Q: What does ML-r2SCAN give for ZrMn8Al3Pd4 [Imm2, orthorhombic]?
A: The interband imaginary permittivity ε″ at 0.5 eV is 68.

Task: estimate the ML-r2SCAN result for Sr3Ca2Ga2As3 [P4/nmm, tetragonal].
Answer: interband imaginary permittivity ε″ at 0.5 eV 3.84

Task: estimate the ML-r2SCAN result for Sr4RhGa [Pmm2, orthorhombic].
Answer: interband imaginary permittivity ε″ at 0.5 eV 51

Q: What does ML-r2SCAN give for In3SbN [Cmcm, orthorhombic]?
A: The interband imaginary permittivity ε″ at 0.5 eV is 23.8.

Task: estimate the ML-r2SCAN result for CaZr2Al3Ga2 [C2/m, monoclinic].
Answer: interband imaginary permittivity ε″ at 0.5 eV 42.1

Q: What does ML-r2SCAN give for ScRu4P12 [Im-3, cubic]?
A: The interband imaginary permittivity ε″ at 0.5 eV is 17.4.

Task: estimate the ML-r2SCAN result for ScNiC2 [I-4m2, tetragonal].
Answer: interband imaginary permittivity ε″ at 0.5 eV 8.3

Task: estimate the ML-r2SCAN result for Hf2IrNi3 [R3].
Answer: interband imaginary permittivity ε″ at 0.5 eV 74

Q: What does ML-r2SCAN give for DyTaFeRu [P4mm, tetragonal]?
A: The interband imaginary permittivity ε″ at 0.5 eV is 51.

Task: estimate the ML-r2SCAN result for TiIrTe [P-62m, hexagonal].
Answer: interband imaginary permittivity ε″ at 0.5 eV 27.4

Q: What does ML-r2SCAN give for Hf6InSi [Pm-3]?
A: The interband imaginary permittivity ε″ at 0.5 eV is 79.

Task: estimate the ML-r2SCAN result for Sr2Mg9Ag3SnPd2 [Pnma, orthorhombic].
Answer: interband imaginary permittivity ε″ at 0.5 eV 113

Task: estimate the ML-r2SCAN result for NbNiIr2 [P-3m1, trigonal].
Answer: interband imaginary permittivity ε″ at 0.5 eV 49

Task: estimate the ML-r2SCAN result for Rh2AgSn [P21/m].
Answer: interband imaginary permittivity ε″ at 0.5 eV 39.6

Q: What does ML-r2SCAN give for HfRhIrGa [I-4m2, tetragonal]?
A: The interband imaginary permittivity ε″ at 0.5 eV is 6.3.

Task: estimate the ML-r2SCAN result for Ni8CuBi2 [C2/m, monoclinic].
Answer: interband imaginary permittivity ε″ at 0.5 eV 98

Q: What does ML-r2SCAN give for ZnRu2Ga3 [P4/mmm, tetragonal]?
A: The interband imaginary permittivity ε″ at 0.5 eV is 24.3.

Task: estimate the ML-r2SCAN result for ScZrCo2 [P4/mmm, tetragonal].
Answer: interband imaginary permittivity ε″ at 0.5 eV 14.6

Task: estimate the ML-r2SCAN result for V3TiMo2Sb2 [P3m1, trigonal].
Answer: interband imaginary permittivity ε″ at 0.5 eV 60

Task: estimate the ML-r2SCAN result for CaIr3C [I4mm, tetragonal].
Answer: interband imaginary permittivity ε″ at 0.5 eV 38.6

Task: estimate the ML-r2SCAN result for Ta4NbB6 [Cmmm].
Answer: interband imaginary permittivity ε″ at 0.5 eV 60

Task: estimate the ML-r2SCAN result for Ni2Sn4TePt6Se3 [P-6m2, hexagonal].
Answer: interband imaginary permittivity ε″ at 0.5 eV 61

Task: estimate the ML-r2SCAN result for TiGaSnRh [P4/nmm, tetragonal].
Answer: interband imaginary permittivity ε″ at 0.5 eV 54

Q: What does ML-r2SCAN+rVV10 give for NiTiS2 [Pmna, orthorhombic]?
A: The interband imaginary permittivity ε″ at 0.5 eV is 23.3.